At the ML-r2SCAN + SOC level, magnesium gold fluoride (MgAuF5) (#2) shows a r2SCAN gap with the coupling of 2.59 eV.
At the ML-r2SCAN+rVV10 with HSE06 band edges level, S-site Cl in Cu2HgSiTe3S (#8) (at the defect's most favorable μ limit) (remark: further charges may be stable) shows a formation energy with Fermi level at valence band top (charge -1) of 2.15 eV.
According to ML-r²SCAN, N6Si2P (#189) has a permittivity at 633 nm (ε2) of 1.4.
At the ML-r2SCAN+U level, scandium aluminum platinum oxide (Sc2AlPtO6) (#146) shows an elastic constant (C44) of 79.6 GPa.
According to ML-r²SCAN, sodium gallium silicide (NaGa3Si6) (#65) has a cohesive energy of 3.78 eV/atom.
At the ML-r2SCAN+rVV10 level, cesium lithium aluminum arsenide (Cs2LiAlAs2) (#72) (temperature: 300 K) shows a heat capacity weighted anharmonic linewidth percent of frequency of 1.74.
According to ML-r2SCAN+rVV10, Cd4BeS5 (I-4) has a density of 4.61 g/cm³.
At the ML-r²SCAN level, yttrium iron platinum carbide (Y2FePtC) (#123) shows a highest plasma frequency of 4.38 eV.
At the ML-r²SCAN level, hafnium magnesium scandium nitride (HfMgSc5N4) (#71) shows a vibrational free energy (298 K) of 33 meV/atom.
According to ML-r²SCAN, strontium scandium tungsten nitride (Sr2ScW2N6) (#139) has a Young's modulus of 213 GPa.
According to ML-r2SCAN+rVV10, C6H7N3OS (P-1) has a minimum lattice thermal conductivity of 0.98 W/(m K).
At the ML-r²SCAN level, titanium iron silver telluride (Ti2FeAgTe4) (#11) shows a spin polarisation of current of -2 %.
At the ML-r2SCAN+rVV10 level, BeGeS3 (C2/m) (at 300 K) shows a lattice thermal conductivity (c) of 7.5 W/(m K).
At the ML-r²SCAN level, La2EuAl4Ga2 (P-6m2) shows an interband ε2 (5 eV) of 8.09.
At the ML-r²SCAN level, strontium platinum boride (Sr3Pt7B2) (#166) shows a reflectance (450 nm) of 47.8 %.
According to ML-r2SCAN+rVV10 and r2SCAN, AgSc5Se8 (F-43m) has a largest longitudinal d of 1.2 pC/N.
According to ML-r²SCAN, YRhSn (Pnma) has an elastic constant (C33) of 155 GPa.
According to ML-r²SCAN, scandium manganese arsenide (ScMn4As12) (#204) (remark: probably metallic, and in good metals electrons carry most of the heat) has a minimum lattice thermal conductivity of 0.799 W/(m K).
At the ML-r²SCAN level, rubidium radium niobium oxide (RbRa2Nb3O10) (#123) shows a distance to the next conduction band of 0.26 eV.
According to ML-r²SCAN, nickel cobalt selenide (Ni2CoSe3) (#156) has a resistivity times mean free path along best axis of 14.6 ×10⁻¹⁶ Ω m².
At the ML-r²SCAN level, strontium nickel bismuth antimonide (Sr3Ni6Bi2Sb) (#47) shows an elastic constant (C44) of 30.8 GPa.
At the ML-r2SCAN+U level, Sr2MnRuS6 (I4/m) shows an elastic constant (C66) of 33.8 GPa.
According to ML-r2SCAN and r2SCAN+rVV10, Ca4Sb2O (#139) has a reflectance below the gap of 0.222.
According to ML-r²SCAN, Mg2OF3 (#6) has a net magnetic moment of 0.000 μB per atom.
At the ML-r2SCAN+rVV10 level, NSeCl (#156) shows an electron mass (in the ab plane) of 0.58 m_e.
According to ML-r²SCAN, Mg2Ti5Ni5Pd12 intermetallic (#166) has an elastic constant (C13) of 115 GPa.
According to ML-r²SCAN, cobalt manganese bismuth sulfide (Co8Mn7BiS16) (#3) has a lead of parallel spins over the best other order of -197 meV per magnetic atom.
At the ML-r2SCAN+rVV10 level, Si6H16PbC9N8O6 (P1) shows an elastic constant (C66) of 11.9 GPa.
At the ML-r2SCAN with HSE06 band edges level, a LaPt5/α-Ga2O3(0001) Schottky junction (remark: this method failed a lab check) shows a hole barrier of 3.65 eV.
At the ML-r2SCAN+rVV10 with HSE06 band edges level, hexagonal MoTe2(0001)/cubic CdS(100), coincidence cell 2 shows a conduction offset (film less substrate) of -0.33 eV.
According to ML-HSE, InSiTaO6 (P42nm) has a predicted least direct gap with spin-orbit coupling of 4.22 eV.
According to ML-r2SCAN + SOC, C7H14BiNO2S2 (#4) has a valence spin splitting of 10.46 meV.